Every entry in this file is a machine-learned estimate of what the listed functional would return, not a calculated or measured result. Some random noise has been added.

Method: ML-r2SCAN; property: energy of segregation (dopant at the optimal interface site minus dopant in the semiconductor); structure: an interstitial Co atom at the interface that Si(110) forms with HfZn2 (remark: an idealized interface); value: about -2.1 eV.
Result for interstitial S where Hf5Ge3 (Mn5Si3 type) meets Si(110) (remark: an idealized interface), ML-r2SCAN level, best-site segregation energy (interface minus semiconductor interior): about -1.92 eV.
Note on an interface between Y3Si5 and SiGe(001) containing the As_Si substitutional defect (remark: an idealized interface): segregation energy (energy change on moving the dopant from inside the semiconductor to its most stable interface site) with ML-r2SCAN is -1.10 eV.
Note that the ML-r2SCAN bulk-to-interface segregation energy for Ru (hcp) on Ge(001) with an extra Sc atom between lattice sites at the interface (remark: an idealized interface) is about -2.2 eV.
For the S_Si substitutional defect at the Ag3Sn/Si(001) interface (remark: an idealized interface), the dopant segregation energy (best interface site relative to the semiconductor interior, negative if the interface is preferred) expected from ML-r2SCAN is -2.3 eV.
This section concerns a single N atom replacing Si at the plane of contact between Ta2Si and Si(001) (remark: an idealized interface), whose best-site segregation energy in ML-r2SCAN is about -2.1 eV.
For reference, the ML-r2SCAN segregation energy (minimum dopant energy over interface sites minus its energy within the semiconductor) for substitutional Se on the Si site at the boundary between Si(001) and a film of NbGe2 (remark: an idealized interface) is -2.4 eV.
We consider a substitutional Se atom at the interface that Si(001) forms with AuCu (relaxed from COD 9004223) (remark: an idealized interface), for which the ML-r2SCAN segregation energy (best interface site versus semiconductor bulk, negative values favour pile-up) is -1.7 eV.
The segregation energy per dopant atom for a substitutional Se atom at the buried interface of amorphous Ta0.9Nb0.1O2.5-covered Si(001) (remark: an idealized interface; a learned potential made the glass), according to ML-r2SCAN, is -1.5 eV.
For reference, the ML-r2SCAN segregation energy (negative when the best interface site is more stable than a site inside the semiconductor) for the Fe_i defect at the interface that SiGe(110) forms with ZrGe2 (remark: an idealized interface) is -1.5 eV.
Applied to C substituting for Si at the interface between YAu and Si(110) (remark: an idealized interface), ML-r2SCAN gives the segregation energy per atom (most stable interface position minus a position inside the semiconductor) as -1.4 eV.
The ML-r2SCAN prediction for the bulk-to-interface segregation energy of one Na atom in an interstitial position in the interfacial region of ErSi/Si(110) (remark: an idealized interface) is about -0.5 eV.
We report the ML-r2SCAN dopant segregation energy (positive if the dopant prefers the semiconductor interior to every interface site) for the TaAl3 (relaxed from COD 4312726)/Si(001) heterointerface hosting Zn on a host lattice site (remark: an idealized interface) as -2.0 eV.
